Machine-learning estimates, not calculations

{"compound": "HfZrO4", "space_group": "Pc", "system": "substitutional Se on the O sublattice paired with a vacancy on the Hf site, an ordered alloy", "method": "ML-estimated HSE06", "charge-conserving binding energy for Se_O(0) + v_Hf(-2) → Se_O–v_Hf(-2) [eV]": 3.99}
{"compound": "wurtzite AlN", "space_group": "P63mc", "system": "nearest-neighbor pair of an extra, interstitial K atom and substitutional Hf on the Al sublattice", "method": "estimated HSE06", "pair binding energy for a Fermi level at the valence band's top [eV]": -0.37}
{"compound": "4H-SiC", "space_group": "P63mc", "system": "extra Fe atom between lattice sites immediately neighbouring a single B atom replacing C", "method": "ML-predicted HSE06", "binding energy when E_F lies at the valence band's top [eV]": 1.66}
{"compound": "wurtzite GaN", "system": "extra, interstitial H atom beside Zr in place of one Ga atom", "method": "ML-HSE06", "binding energy in the neutral charge state [eV]": 1.94}
{"compound": "2H-MoS2", "system": "Ga on the Mo site paired with substitutional La on the Mo sublattice", "method": "ML-estimated HSE06", "binding energy (positive if they attract) (between neutral defects) [eV]": 1.24}
{"compound": "zinc-blende InP", "system": "substitutional Al on the In sublattice paired with Al on the In site", "method": "ML-HSE06", "binding energy with the Fermi level at mid-gap [eV]": -0.1}
{"compound": "diamond cubic Si", "space_group": "Fd-3m", "system": "interstitial H atom in the first coordination shell of a single Li interstitial", "method": "ML-estimated HSE06", "association energy for H_i(+1) + Li_i(+1) → H_i–Li_i(+2) [eV]": -0.31}
{"compound": "alpha-quartz SiO2", "space_group": "P3221", "system": "one Nb atom in place of a host Si atom paired with Y at a site normally held by Si at nearest-neighbour distance", "method": "ML-estimated HSE06", "pair binding energy (Nb_Si(+1) + Y_Si(+1) → Nb_Si–Y_Si(+2)) [eV]": 0.25}
{"compound": "InGaZnO4", "space_group": "P2/m", "system": "magnesium replacing a gallium atom beside barium substituting for zinc, an ordered alloy", "method": "ML-estimated HSE06", "energy released by the reaction Ba_Zn(0) + Mg_Ga(-1) → Ba_Zn–Mg_Ga(-1) [eV]": 0.07}
{"compound": "polar orthorhombic HfO2", "system": "Sn on Hf's site next to interstitial K", "method": "estimated HSE06", "binding energy in the neutral charge state [eV]": 1.3}
{"compound": "hexagonal La2O3", "system": "sodium atom at an interstitial site beside a P_O substitution", "method": "estimated HSE06", "binding energy (attraction positive) for P_O(+7) + Na_i(+1) → P_O–Na_i(+8) [eV]": -0.61}
{"compound": "rutile SnO2", "system": "complex of F in place of one O atom and S on the O site", "method": "surrogate HSE06", "pair binding energy (F_O(+1) + S_O(+6) → F_O–S_O(+7)) [eV]": -1.29}
{"compound": "theta-Al2O3", "space_group": "C2/m", "system": "vacant Al site beside a vacant Al site", "method": "ML-HSE06", "binding energy (positive if they attract) (v_Al(-1) + v_Al(0) → v_Al–v_Al(-1)) [eV]": 0.89}
{"compound": "bixbyite In2O3", "system": "Ca on In's site next to Hf on In's site", "method": "ML-predicted HSE06", "binding energy (positive if they attract) (Ca_In(0) + Hf_In(+1) → Ca_In–Hf_In(+1)) [eV]": 0.25}
{"compound": "B4 ZnO", "system": "nearest-neighbor pair of O on the Zn site and substitutional Nb on the Zn sublattice", "method": "ML-predicted HSE06", "binding energy evaluated at mid-gap [eV]": 1.35}
{"compound": "beta-Ga2O3", "space_group": "C2/m", "system": "P_Ga substitutional defect adjacent to Mn at an interstitial site", "method": "ML-estimated HSE06", "complex binding energy for total charge +3 [eV]": -0.45}